## monoclinic CrPSSe3 (C2/m, no. 12), temperature: 300 K
ML-r2SCAN+rVV10 results
100 × τ_4ph⁻¹/τ_total⁻¹ for heat-carrying modes: 6.6

## monoclinic CdCu2GeS3Te (Cm, no. 8), temperature: 300 K
ML-r2SCAN results
100 × τ_4ph⁻¹/τ_total⁻¹ for heat-carrying modes: 15.6

## monoclinic P3S (P21/c, no. 14), temperature: 300 K
ML-r2SCAN+rVV10 results
100 × τ_4ph⁻¹/τ_total⁻¹ for heat-carrying modes: 12.2

## tetragonal GaGe2InSe4 (I-4, no. 82), temperature: 300 K
ML-r2SCAN results
100 × τ_4ph⁻¹/τ_total⁻¹ for heat-carrying modes: 12.6

## rhombohedral Ca2S16Te7 (R-3, no. 148), temperature: 300 K
ML-r2SCAN results
100 × τ_4ph⁻¹/τ_total⁻¹ for heat-carrying modes: 10.7

## cubic Mo4N12P6S (I-43m, no. 217), temperature: 300 K
ML-r2SCAN results
100 × τ_4ph⁻¹/τ_total⁻¹ for heat-carrying modes: 2.44

## tetragonal As4Cd2GeSi (I-4, no. 82), temperature: 300 K
ML-r2SCAN results
100 × τ_4ph⁻¹/τ_total⁻¹ for heat-carrying modes: 14.0

## Mn3C2Ge3O12 (Ia-3d), at 300 K
ML-r2SCAN+U results
100 × τ_4ph⁻¹/τ_total⁻¹ for heat-carrying modes: 13.1

## monoclinic AgAs2Cs4Cu (C2/m, no. 12), temperature: 300 K
ML-r2SCAN+rVV10 results
100 × τ_4ph⁻¹/τ_total⁻¹ for heat-carrying modes: 16.0

## orthorhombic O6RbTaU (Imma, no. 74), temperature: 300 K
ML-r2SCAN results
100 × τ_4ph⁻¹/τ_total⁻¹ for heat-carrying modes: 22.0

## orthorhombic ClGaSe (Pnnm, no. 58), temperature: 300 K
ML-r2SCAN+rVV10 results
100 × τ_4ph⁻¹/τ_total⁻¹ for heat-carrying modes: 17.2

## hexagonal Cs6PtS4 (P63mc, no. 186), temperature: 300 K
ML-r2SCAN+rVV10 results
100 × τ_4ph⁻¹/τ_total⁻¹ for heat-carrying modes: 10.5

## triclinic MoO9S2 (P-1, no. 2), temperature: 300 K
ML-r2SCAN results
100 × τ_4ph⁻¹/τ_total⁻¹ for heat-carrying modes: 31.8

## triclinic NiO2Se (P1, no. 1), temperature: 300 K
ML-r2SCAN+U results
100 × τ_4ph⁻¹/τ_total⁻¹ for heat-carrying modes: 14.3

## monoclinic BiO8SbV2 (C2, no. 5), temperature: 300 K
ML-r2SCAN results
100 × τ_4ph⁻¹/τ_total⁻¹ for heat-carrying modes: 19.3

## monoclinic Bi3Cr3Mn3O18V2 (C2, no. 5), temperature: 300 K
ML-r2SCAN+U results
100 × τ_4ph⁻¹/τ_total⁻¹ for heat-carrying modes: 9.0

## Sr4AlNbO8 (Cmmm), at 300 K
ML-r2SCAN results
100 × τ_4ph⁻¹/τ_total⁻¹ for heat-carrying modes: 8.9

## tetragonal Ba24O40TiV7 (I-4m2, no. 119), temperature: 300 K
ML-r2SCAN+U results
100 × τ_4ph⁻¹/τ_total⁻¹ for heat-carrying modes: 13.9

## tetragonal GaSe2 (I41, no. 80), temperature: 300 K
ML-r2SCAN+rVV10 results
100 × τ_4ph⁻¹/τ_total⁻¹ for heat-carrying modes: 10.3

## tetragonal F4Te (P41, no. 76), temperature: 300 K
ML-r2SCAN results
100 × τ_4ph⁻¹/τ_total⁻¹ for heat-carrying modes: 17.6

## trigonal Ga2Hg2O5 (P-3m1, no. 164), temperature: 300 K
ML-r2SCAN+rVV10 results
100 × τ_4ph⁻¹/τ_total⁻¹ for heat-carrying modes: 12.0

## tetragonal Bi3C3Cu2N3Te (P4/mmm, no. 123), temperature: 300 K
ML-r2SCAN results
100 × τ_4ph⁻¹/τ_total⁻¹ for heat-carrying modes: 23.9

## Cs3CuF6 (C2/m), at 300 K
ML-r2SCAN results
100 × τ_4ph⁻¹/τ_total⁻¹ for heat-carrying modes: 22.2

## monoclinic F12Hf3OTl2 (Pc, no. 7), temperature: 300 K
ML-r2SCAN results
100 × τ_4ph⁻¹/τ_total⁻¹ for heat-carrying modes: 19.5